# Learned estimates of DFT results for known or invented materials

* Cd12Zn3TaNTe15(32-51) surface [R3m]: ML-r2SCAN meta-GGA surface energy 0.29 J/m2
* ZrTi17Fe12W2(010) surface [Cm]: ML-r2SCAN meta-GGA surface energy 2.31 J/m2